Surrogate-model predictions

With ML-predicted HSE06, we obtain for a nearest-neighbor pair of an O_C substitution and Be at a C site in 4H-SiC (P63mc) (remark: shallow levels aren't counted) a ε(+1/0) above the valence band maximum of 0.66 eV.